Machine-learning estimates, not calculations

| crystal | method | remark | work of separation [J/m²] |
|---|---|---|---|
| Fm-3m MgO(100) on P6/mmm Li3N(10-10) | estimated r²SCAN+rVV10 | - | 0.54 |
| tantalum(110)/Nb2Se3(10-1) | estimated r²SCAN+rVV10 | - | 2.2 |
| disilicon dinitride oxide (110)–bismuth(0001) interface | estimated r²SCAN+rVV10 | this method failed its lab check | 0.51 |
| barium orthovanadate (0001)/Ba3P2O8(0001) | estimated r²SCAN+rVV10 | - | 1.28 |
| lanthanum tristannide (100)/Ca4P2O(001) | estimated r²SCAN+rVV10 | this method failed a lab check: work of separation | 0.95 |
| Fm-3m Cu(111) on Pnma PdGe(101) | estimated r²SCAN+rVV10 | - | 2.76 |
| SrHg(100)/zirconium(0001) | estimated r²SCAN+rVV10 | - | 2.4 |
| Ru2B3(10-12)/monoclinic molybdenum dioxide (010) | estimated r²SCAN+rVV10 | - | 2.35 |
| Pd13Te3(100)/ThNiSn(100) | estimated r²SCAN+rVV10 | this method failed a lab check: work of separation | 2.99 |
| MgAu(111)/palladium disulfide (001) | estimated r²SCAN+rVV10 | this method failed a lab check: work of separation | 0.93 |
| TiRe(100)/Ta4N5(100) | estimated r²SCAN+rVV10 | - | 4.55 |
| tantalum diboride (0001)/magnesium chloride (0001) | estimated r²SCAN+rVV10 | this method failed a lab check: work of separation | 0.25 |
| SnF3(100)/hexagonal molybdenum ditelluride (0001) | estimated r²SCAN+rVV10 | - | 0.16 |
| palladium monotelluride (10-10)/hafnium(10-11) | estimated r²SCAN+rVV10 | - | 2.92 |
| BaPd(010)/Pt2Ge(10-10) | estimated r²SCAN+rVV10 | - | 2.01 |
| Fm-3m NdTe(100) on P-31m CdAs2O6(10-12) | estimated r²SCAN+rVV10 | this method failed a lab check: work of separation | 2.12 |
| holmium monosulfide (100)/Bi2GeO5(110) | estimated r²SCAN+rVV10 | this method failed a lab check: work of separation | 1.65 |
| Nb3Si(100)/YNi2(100) | estimated r²SCAN+rVV10 | - | 3.85 |
| Ir3Ge7(110)/palladium(111) | estimated r²SCAN+rVV10 | - | 3.52 |
| tetragonal yttrium disilicide (103)/barium peroxide (001) | estimated r²SCAN+rVV10 | this method failed a lab check: work of separation | 1.51 |
| R-3m PdCoO2(01-15) on Fm-3m CaS(100) | estimated r²SCAN+rVV10 | this method failed a lab check: work of separation | 1.09 |
| Fm-3m Pt(111) on Fd-3m Lu2Sn2O7(110) | estimated r²SCAN+rVV10 | this method failed a lab check: work of separation | 1.31 |
| vanadium phosphide (10-10)/vanadium nitride (100) | estimated r²SCAN+rVV10 | - | 0.94 |
| Pm-3m SmRh(100) on Pm-3m SrTiO3(100) | estimated r²SCAN+rVV10 | this method failed a lab check: work of separation | 2.67 |
| lithium bromide (100)/zinc pyrovanadate (110) | estimated r²SCAN+rVV10 | - | 0.54 |
| YZn(111)/zirconium disilicide (021) | estimated r²SCAN+rVV10 | - | 2.68 |
| BaO-terminated barium stannate (001)–CuZn(110) interface | estimated r²SCAN+rVV10 | this method failed a lab check: a work of adhesion's change between two substrates | 0.83 |
| holmium monosulfide (100)/potassium trisulfide (100) | estimated r²SCAN+rVV10 | this method failed a lab check: work of separation | 0.72 |
| Pt2Si3(0001)/barium magnesium niobate (11-20) | estimated r²SCAN+rVV10 | this method failed a lab check: work of separation | 1.3 |
| Nb3Pt(110)/Ti2AlN(0001) | estimated r²SCAN+rVV10 | - | 4.95 |
| yttrium diboride (10-11)/calcium(110) | estimated r²SCAN+rVV10 | - | 1.72 |
| copper(I) bromide (110)/lithium antimonide (110) | estimated r²SCAN+rVV10 | - | 0.76 |